Estimates, from a fitted model

Table. ML-estimated Debye temperature [K].
AsPrSe = 278
CGeRe2Y = 303
Al3C3O = 835
CeDy2O5 = 396
Mn2.15Ir5B1.94C0.06 = 294
BaNbO2 = 378
Nd3Pd20P6 [Fm-3m] = 238
gadolinium disilicide (GdSi2) = 336